# Values estimated by a neural network for materials that may not exist (not calculations)

We ran ML-r²SCAN on Dy3S2 [R-3m] and found that its bulk modulus B$_{0}$ is 79 GPa. When the Al$_{0.5625}$Ga$_{0.4375}$As$_{0.75}$P$_{0.25}$/AlP heterojunction, (001) orientation, at the in-plane lattice constant of GaP$_{0.8125}$Sb$_{0.1875}$ is calculated with ML-HSE06 with spin–orbit coupling (remark: this method failed a lab check), the valence band discontinuity ΔE$_{v}$ (positive if higher in Al$_{0.5625}$Ga$_{0.4375}$As$_{0.75}$P$_{0.25}$) is 0.65 eV. When Ge/Al0.5625Ga0.4375As0.9375Sb0.0625 on In0.125Ga0.875As(001) is calculated with ML-HSE06 with spin–orbit coupling (remark: this method failed a lab check), the valence band discontinuity ΔE$_{v}$ (positive if higher in Ge) is 0.81 eV. When P4/mmm TiAl(101) on F-43m InP(110) is calculated with ML-r²SCAN+rVV10 (remark: this method failed a lab check), the work of separation is 1.92 J m-2. When ML GeSe/Ti(11$\bar{2}$0) is calculated with ML-r²SCAN+rVV10 with HSE06 band edges (remark: this method failed a lab check), the Schottky barrier to the conduction band is 1.12 eV. We ran ML-r²SCAN on Mg14Ti3AlRh2 [Amm2] and found that its ΔH$_{f}$ is -0.13 eV atom⁻¹. When amorphous 80La$_{2}$O$_{3}$–20Y$_{2}$O$_{3}$ (mol%) is calculated with ML-r²SCAN+rVV10 (remark: a learned potential made the glass), the Young's modulus E is 80 GPa. When the (111) surface of NiPtGa4 [P4/mmm] is calculated with ML-r²SCAN, the ΔE$_{ads}$(H$_{2}$O) at the r²SCAN level is -0.48 eV.